A fitted model's guesses for possibly hypothetical materials (not simulated directly):

When Ca3S5 in #63 is calculated with ML-DFT (r2SCAN), the modulus of rigidity (G) is 25.9 GPa.

When diffusion of interstitial Ir in Ir3Ga in #139 (path: the easiest) is calculated with ML-r2SCAN on a learned potential's paths, the activation energy for migration is 0.73 eV.

We ran ML-DFT (r2SCAN) on a (110) slab of SrLaAlO4 (strontium lanthanum aluminate) in #107 and found that its IP is 5.72 eV.

When LiMn4Cu3 in #47 is calculated with ML-DFT (r2SCAN), the formation energy from the elements is 0.00 eV per atom.

When Na3AgMgTeO6 in #5 is calculated with ML-DFT (r2SCAN), the average electron effective mass is 0.42 m₀.

We ran an ML model of a dielectric-dependent hybrid + spin-orbit coupling on β-Al0.75In0.5Ga0.75O3/β-Ga2O3 on β-Al0.75Ga1.25O3(001) (remark: this method failed a lab check) and found that its valence-band edge of β-Al0.75In0.5Ga0.75O3 above that of β-Ga2O3 is 0.19 eV.

When the (11-20) surface of YSc6NbGa3FeAu3 in R3m is calculated with ML-DFT (r2SCAN), the vacuum work function is 3.49 eV.

We ran ML-r2SCAN with hybrid band edges on Ti0.6Ga0.4Se1.31N0.33/gallium nitride (remark: a learned potential made the glass; this method failed a lab check) and found that its electron injection barrier is 0.66 eV.

We ran ML-DFT (r2SCAN) on the rubidium–bismuth anti-site defect pair in RbMg4BiSb2 in #123 (charge: 0) and found that its site-exchange energy for two neighboring atoms is 3.62 eV.

When the BaSrLuGaSnO3(100) surface in #57 is calculated with ML-DFT (r2SCAN), the surface energy γ is 0.69 J/m2.

When Cu2MnSiTe4 in I-42m is calculated with ML-r2SCAN+rVV10 and PBEsol+U, the static dielectric constant κ is 12.8.

We ran ML-DFT (r2SCAN) on Si2TeSe in R3 (remark: without LO-TO splitting) and found that its top zone-centre optical mode is 445 cm^-1.